Approximate values: calculated results with some random noise added.

As for a bilayer with CdCl2 on top of PbI2 (remark: this method failed a lab check: barrier for holes), the valence-band edge of PbI2 above that of CdCl2 with approximate r2SCAN+rVV10 with HSE06 band edges comes out at 2.59 eV.
With exchange and correlation described by approximate HSE06, the (3-/2-) level's depth below the conduction band minimum for a C–vacancy defect pair (C_Si–V_Si) in zinc-blende Si0.5Ge0.5 (long-range-ordered alloy) (remark: C_Si–v_Si(-2) can rearrange into a lower defect; C_Si–v_Si(-3) can rearrange into a lower defect; C_Si–v_Si can rearrange into a lower defect; at or just beyond a band edge in HSE06) is about 0.20 eV.
Density functional theory with approximate r²SCAN puts the GB segregation free energy for B in the Ag matrix (T = 900 K) at -0.19 eV.
According to approximate r2SCAN+rVV10 with HSE06 band edges, the conduction-band edge of CuCl above that of MgF2 for MgF2(110) (P42/mnm) covered by CuCl(110) (F-43m) equals -2.1 eV.
For SrMnO3(100) (Pm-3m) covered by MnS(100) (Fm-3m), approximate r2SCAN+rVV10 with HSE06 band edges gives the conduction-band edge of MnS above that of SrMnO3 as about 2.39 eV.
We report the approximate r2SCAN+rVV10 ideal work of separation for TiS3(10-1) (P21/m) grown on ThNiSn(110) (F-43m) as 2.26 J/m².
For a system consisting of a Mg–Sn defect pair (Mg_Hf–Sn_Hf) in monoclinic HfO2, the approximate r²SCAN pair binding energy (energy cost of separating the pair) for (Mg_Hf-Sn_Hf)^{0} from Mg_Hf^{0} + Sn_Hf^{0} is about 0.22 eV.
We report the approximate r²SCAN (2-/-) level relative to the valence band maximum for Be on Ga's site next to Be on Ga's site in wurtzite GaN (P63mc) as about 0.49 eV.
The segregation energy per point defect for the C-doped Rh Σ11(332) GB (interstitial site 1), according to approximate HSE06 (Ansatz, on a learned potential's structure, coarse mesh), is 0.33 eV.
Result for a Hf–N defect pair (Hf_La–N_O) in hexagonal La2O3, approximate HSE06 level, metastable (3+/4+) level relative to the valence band maximum: about 1.6 eV.
Question: For the In0.5Al0.5As/InP(001) heterojunction with an interfacial F interstitial (1.43×10¹⁴ cm⁻²), what is the site-energy difference ΔE (In0.5Al0.5As interior − InP interior) in approximate r²SCAN? Answer: about -0.6 eV.
In approximate r²SCAN, the E_rel (lowest found at r = 4.25 Å, q = 0, zero at the nearest pair) associated with a F–Y defect pair (F_O–Y_Zr) in zircon-type ZrSiO4 is about 0.3 eV.
Note that the approximate r²SCAN band offset shift (Al0.5Ga0.5As − GaAs) for scandium sitting on aluminum or gallium sites where the Al0.5Ga0.5As layer meets the underlying GaAs(001) (0.78×10¹⁴ cm⁻²) is about 0.0 eV.
In this work, the (4+/6+) level's depth below the conduction band minimum for a C dopant on an O site (C_O) in ferroelectric orthorhombic HfO2 (remark: the host may rearrange around C_O(+6); C_O(+6) may not be converged; the host may rearrange around C_O(+4)) at the approximate HSE06 level is 4.1 eV.
For reference, the approximate r²SCAN (-/0) level relative to the valence band maximum for C on Si's site next to Zn on Si's site in diamond cubic Si (Fd-3m) is about -0.4 eV.
